# Properties predicted by machine learning for possibly hypothetical materials (not calculations)

Task: estimate the ML-HSE06, on the structure from rev-vdW-DF2 result for CdSe in Cmcm.
Answer: ion-clamped dielectric constant from the HSE06 hybrid functional 8.2

Q: What does ML-r2SCAN give for KO4Os in I4_1/a?
A: The estimated band gap E_g is 0.35 eV.

Q: What does ML-r2SCAN give for LiS6Ta3 in P6_322?
A: The bulk modulus K is 56 GPa.

Q: What does ML-r²SCAN+rVV10 give for Pt3Sn(111) on OsO2(110) (rutile structure) (remark: this method failed a lab check)?
A: The work of separation (WoS) is 1.77 J/m².

Q: What does ML-HSE06 give for the (001) surface of CaZn2As2 in Pnma (from the bulk band edges)?
A: The E_vac − E_VBM is 4.11 eV.

Q: What does ML-HSE06 give for F6IrNaTl2 in Fm-3m?
A: The estimated band gap E_g is 3.57 eV.

Q: What does ML-r2SCAN give for Cl in Ti at 600 K?
A: The GB segregation free energy is -0.38 eV.

Task: estimate the ML-r²SCAN+rVV10 result for Au2BiSb in R-3m.
Answer: ΔE_f 0.01 eV/atom

Task: estimate the ML-r²SCAN+rVV10 result for MgSb2Sr in P4/nmm (remark: without LO-TO splitting).
Answer: top zone-centre optical mode 246 cm^-1

Q: What does ML-r2SCAN give for a neutral N vacancy (V_N) in HfMgN4Y2 in R-3m (N-rich conditions)?
A: The formation energy is 3.35 eV.

Task: estimate the ML-r2SCAN result for Al3Er2N5 in P2/m.
Answer: high-frequency dielectric constant ε_∞ (r2SCAN) 5.90

Task: estimate the ML-r²SCAN+rVV10 result for amorphous Sb51Zn33Sn16 oxide (remark: a learned potential made the glass).
Answer: ρ 6.08 g/cc